Wherever a method is named below, the value is a machine-learned estimate of what it would give, not a calculation or measurement. Some random noise has been added.

The ML-estimated r2SCAN result for the dopant segregation energy (positive if the dopant prefers the semiconductor interior to every interface site) of the N-on-Si substitution placed at the amorphous HfSiO4-on-Si(001) interface (remark: an idealized interface; a learned potential made the glass) is -1.7 eV.
The pair binding energy that ML-estimated HSE06 assigns to the nearest-neighbour configuration of the Fe-on-Ge substitution and Ag at an interstitial site in germanium (remark: all defects neutral) is 1.9 eV.
The value we adopt for the ML-estimated HSE06 attachment energy (one extra neutral interstitial joining a neutral cluster, positive if bound) of a complex of one vacancy and four Al on adjoining lattice sites in Si (Fd-3m) with an extra W atom between lattice sites attached is 2.05 eV.
If ML-estimated r2SCAN is used for a single Cu interstitial at the interface of RhSi on Si(110) (remark: an idealized interface), the resulting energy of segregation (dopant at the optimal interface site minus dopant in the semiconductor) is -1.98 eV.
Question: For the Ti_i defect where ReSi meets Si(111) (remark: an idealized interface), what is the segregation energy (final minus initial energy as the dopant leaves the semiconductor interior for the best interface site) in ML-estimated r2SCAN? Answer: -1.7 eV.
In this work, the interfacial work of separation (both surfaces relaxed, impurity retained by the one that binds it more strongly) for the In(101)-on-fluorite-type NiSi2(110) interface carrying 8.8e14 atoms/cm² of C (remark: not checked against measurements) at the ML-estimated r2SCAN level is 0.8 J/m².
The value we adopt for the ML-estimated r2SCAN segregation energy (best interface site versus semiconductor bulk, negative values favour pile-up) of the O_i defect at the interface of Si(110) with an overlayer of Nb (remark: an idealized interface) is about -0.8 eV.
We consider Y2SiO5(-111) (X2 oxyorthosilicate structure) covered first with S impurities at 1.1e15 cm⁻² and then with Pd(001) (remark: not checked against measurements), for which the ML-estimated r2SCAN relaxed work of separation is 0.4 J/m².
Using ML-estimated r2SCAN+rVV10, we find that the relaxed work of adhesion for Rh(001)/corundum-type Ga2O3(11-20) with Cl impurities at 9.1e14 cm⁻² between film and substrate (remark: this method failed a lab check: a work of adhesion's change between two substrates) is 0.1 J/m2.
In ML-estimated r2SCAN, the relaxed film-substrate work of separation associated with a layer of Ir(111) on a substrate of Ta2O5(111) (B-type pentoxide structure) with an amount of Si equivalent to 0.12 ML sandwiched between them (remark: not checked against measurements) is 0.8 J/m2.
The best-site segregation energy (interface minus semiconductor interior) obtained with ML-estimated r2SCAN for the Pd5B2/Si(111) heterointerface hosting the Pd interstitial (remark: an idealized interface) is about -1.1 eV.
The ML-estimated r2SCAN+rVV10 result for the relaxed interfacial work of separation of the TiAl(101)/HfO2(110) (polar orthorhombic hafnia structure) stack with 0.45 ML of H between the layers (remark: this method failed a lab check: a work of adhesion's change between two substrates) is 1.58 J/m2.
This section concerns the TiN(001)/CrB-type NbB(010) interface with N at 1/3 monolayer coverage (remark: this method has passed no lab check, and failed one on pairs that react), whose relaxed adhesion energy (work per area to split the interface, minimized over which surface keeps the impurity) in ML-estimated r2SCAN+rVV10 is about 1.0 J/m2.
For interstitial Pd in the interfacial region of Mo3Ga (relaxed from COD 4003990)/Si(111) (remark: an idealized interface), the best-site segregation energy at the ML-estimated r2SCAN level of theory is -1.48 eV.
Modelling the Au_i defect at the buried interface of Mo-covered SiGe(001) (remark: an idealized interface) with ML-estimated r2SCAN, one finds that the segregation energy (minimum dopant energy over interface sites minus its energy within the semiconductor) is -3.1 eV.
